| compound | space group | functional | mean hole mass [mₑ] |
|---|---|---|---|
| ZrMoO4 | C2/m | an ML model of a calculation of effective masses (r²SCAN on HSE06's structure, without spin-orbit coupling) | 2.8 |